Task: estimate the ML-DFT-r2SCAN result for a dilute Ge impurity in A15 Mo.
Answer: E_sol relative to the pure solute element -0.3 eV

Task: estimate the ML-r²SCAN+D3 result for germanium-silicon-arsenic-tellurium glass (19 at.% Ge, 6 at.% Si, 34 at.% As and 41 at.% Te) (remark: a learned potential made the glass).
Answer: estimated band gap excluding tail states 1.1 eV

Task: estimate the ML-DFT-HSE06 result for C13H20ClNO4 in P-1.
Answer: estimated bandgap energy 4.4 eV

Task: estimate the ML-DFT-HSE06 result for In5Bi3Sb2O15 in Pnma.
Answer: estimated bandgap energy 2.9 eV

Q: What does ML-r²SCAN+rVV10 give for Mg7Al in I4/mmm?
A: The K_0 is 43 GPa.

Task: estimate the ML-r²SCAN+rVV10 result for double-layer CuC2S2O6F6 (remark: this method failed a lab check).
Answer: work of separation 0.16 J/m2

Q: What does ML-r²SCAN+rVV10 with HSE06 band edges give for the point defect V_Be in MgBeGe2P4 in I-4 (optimal growth conditions for forming the defect) (remark: further charges may be stable)?
A: The defect formation energy at mid-gap is 2.0 eV.

Q: What does ML-r²SCAN+rVV10 with HSE06 band edges give for CuAl2(101) [I4/mcm] on a RuSb2(101) [Pnnm] substrate (remark: this method failed a lab check)?
A: The E_c − E_F at the interface is 0.2 eV.

Task: estimate the ML-r²SCAN+rVV10 with HSE06 band edges result for MgF2(101) [P4_2/mnm] deposited on GeTe(001) [Pnma].
Answer: ΔE_v (MgF2 relative to GeTe) -5.9 eV

Q: What does ML-DFT-r2SCAN give for the (12-32) surface of ScNb4Mo in P-3m1?
A: The workfunction is 3.6 eV.

Task: estimate the ML-DFT-r2SCAN result for Sr2ScO3 in Immm.
Answer: heat of formation -3.0 eV/atom

Q: What does an ML model of a dielectric-dependent hybrid+SOC give for the KTaO3–LaxBi1−xScO3 (x = 0.5) heterointerface grown on CaZr0.75Hf0.25O3(001) (remark: this method failed a lab check)?
A: The ΔE_c (La0.5Bi0.5ScO3 relative to KTaO3) is 1.0 eV.

Q: What does ML-r²SCAN+rVV10 give for Si22.2Sr18.6La3.6O30N25.6 glass (remark: a learned potential made the glass)?
A: The volumetric mass density is 4.0 g cm⁻³.

Q: What does ML-DFT-r2SCAN give for the (0001) surface of TlLaS2 in R-3m?
A: The surface formation energy is 0.2 J/m2.

Task: estimate the ML model of the study of a defect (r²SCAN+rVV10, against HSE06's band edges, with one trapped carrier's self-interaction removed) result for the point defect F_Cl in K2PbSnI2Cl4 in P2_1/c (remark: further charges may be stable).
Answer: mid-gap defect formation energy in the most favourable chemical-potential limit 0.5 eV

Q: What does ML-DFT-r2SCAN give for the (100) surface of Mn4ZnSi in P4/mcc?
A: The surface formation energy is 1.7 J/m2.

Q: What does ML-r²SCAN+rVV10 give for K3TlBr6 in P21/c?
A: The m_h is 8 m_e.

Q: What does ML-r²SCAN+U and HSE06 give for CeWO4Br in P4/ncc?
A: The static ε_r is 13.

Task: estimate the ML-DFT-r2SCAN result for K2Sr2CdSn3Te4Se4 in I-42m.
Answer: estimated bandgap energy 0.3 eV

Q: What does ML-r²SCAN and r²SCAN+rVV10 give for K3Y3ThTe8 in R-3m?
A: The static ε_r is 12.

Q: What does ML-DFT-HSE06 give for Zn2SiS4 in C2?
A: The estimated bandgap energy is 3.8 eV.

Q: What does ML-RPBE give for the (001) surface of MnAgZn6 in P4/mmm?
A: The DFT (RPBE) adsorption energy for H* is 0.2 eV.

Task: estimate the ML-r²SCAN+rVV10 result for the (130) surface of Mg3Ta2O8 in Cmce.
Answer: ionization potential 7.2 eV

Task: estimate the ML-DFT-r2SCAN result for amorphous SiO2/HfO2 with a mixed-oxide dipole layer (75% Ce, 25% Ta) (remark: a learned potential made the glass; this method failed a lab check; the HfO2 is largely crystalline).
Answer: change in threshold voltage -0.47 V